Machine-learning estimates for known or invented materials.

formula; symmetry; method; result
Nb3Cl7; Cmce, #64; ML-r2SCAN+rVV10; bulk modulus B0 26.3 GPa
U3TiGa5; P63/mcm, #193; ML-PBEsol; electrical resistivity at 300 K 111 uOhm cm